Estimated by a model fitted to DFT

{"formula": "wurtzite GaN", "sg": "P63mc", "case": "Ti on Ga's site next to interstitial F", "xc": "ML-predicted HSE06", "binding energy (positive if they attract) (Ti_Ga(+1) + F_i(+1) → Ti_Ga–F_i(+2)) [eV]": -0.01}
{"formula": "α-beryllium monoxide", "case": "indium–lithium complex (In_Be–Li_i)", "xc": "estimated HSE06", "binding energy (positive if they attract) (In_Be(-1) + Li_i(-1) → In_Be–Li_i(-2)) [eV]": 1.38}
{"formula": "indium gallium zinc oxide", "sg": "P2/m, no. 10", "case": "aluminum–tantalum complex (AlIn–TaIn), alloy in an ordered configuration", "xc": "surrogate HSE06", "binding energy (positive if they attract) (Fermi level at mid-gap) [eV]": 0.09}
{"formula": "sinoite (disilicon dinitride oxide)", "case": "sulfur–selenium complex (SN–SeN)", "xc": "ML-HSE06", "binding energy (positive if they attract) (Fermi level at the conduction band's bottom) [eV]": -0.21}
{"formula": "4H-carborundum", "case": "boron–nickel complex (B_Si–Ni_i)", "xc": "ML-estimated HSE06", "binding energy (positive if they attract) (B_Si(-1) + Ni_i(0) → B_Si–Ni_i(-1)) [eV]": 0.74}
{"formula": "alpha-quartz silicon(IV) oxide", "sg": "P3221, no. 154", "case": "iron–hafnium complex (FeSi–HfSi)", "xc": "estimated HSE06", "binding energy (positive if they attract) (Fe_Si(+1) + Hf_Si(0) → Fe_Si–Hf_Si(+1)) [eV]": 0.31}
{"formula": "sapphire (aluminum(III) oxide)", "case": "hafnium–tin complex (HfAl–SnAl)", "xc": "ML-HSE06", "binding energy (positive if they attract) (Fermi level at the conduction band's bottom) [eV]": 1.09}
{"formula": "α-tin(II) oxide", "case": "magnesium–titanium complex (MgSn–TiSn)", "xc": "estimated HSE06", "binding energy (positive if they attract) (between neutral defects) [eV]": 0.05}
{"formula": "elemental silicon", "case": "palladium–oxygen complex (Pd_Si–O_i)", "xc": "ML-predicted HSE06", "binding energy (positive if they attract) (Pd_Si(0) + O_i(0) → Pd_Si–O_i(0)) [eV]": 0.57}
{"formula": "zinc-blende GaAs", "sg": "F-43m", "case": "vacancy of As next to interstitial Li", "xc": "surrogate HSE06", "binding energy (positive if they attract) (v_As(-1) + Li_i(+1) → v_As–Li_i(0)) [eV]": 0.77}
{"formula": "germanium", "case": "bismuth–vacancy complex (BiGe–VGe)", "xc": "estimated HSE06", "binding energy (positive if they attract) (Bi_Ge(+1) + v_Ge(-3) → Bi_Ge–v_Ge(-2)) [eV]": 1.64}
{"formula": "ordered Hf0.5Zr0.5O2", "sg": "Pc, no. 7", "case": "indium–silicon complex (InHf–SiZr), alloy in an ordered configuration", "xc": "surrogate HSE06", "binding energy (positive if they attract) (In_Hf(+1) + Si_Zr(+1) → In_Hf–Si_Zr(+2)) [eV]": 0.43}
{"formula": "alpha-quartz germanium(IV) oxide", "sg": "P3121, no. 152", "case": "lithium–phosphorus complex (LiGe–PGe)", "xc": "ML-estimated HSE06", "binding energy (positive if they attract) (Li_Ge(+1) + P_Ge(+1) → Li_Ge–P_Ge(+2)) [eV]": 0.38}
{"formula": "wurtzite ZnO", "sg": "P63mc", "case": "Nb on Zn's site next to Te on O's site", "xc": "ML-predicted HSE06", "binding energy (positive if they attract) (Nb_Zn(+3) + Te_O(0) → Nb_Zn–Te_O(+3)) [eV]": 0.19}
{"formula": "β-trisilicon tetranitride", "case": "arsenic–nitrogen complex (As_Si–N_i)", "xc": "ML-estimated HSE06", "binding energy (positive if they attract) (As_Si(-1) + N_i(-1) → As_Si–N_i(-2)) [eV]": 1.52}
{"formula": "zincblende Si0.5Ge0.5", "case": "silver–barium complex (AgSi–BaGe), alloy in an ordered configuration", "xc": "estimated HSE06", "binding energy (positive if they attract) (Ag_Si(-1) + Ba_Ge(0) → Ag_Si–Ba_Ge(-1)) [eV]": 1.46}